A fitted model's guesses for real and hypothetical materials (not first-principles results)

monoclinic Mg₄Cu₂In₅(001) [P2/m]
functional: ML-r2SCAN
workfunction: 4.1 eV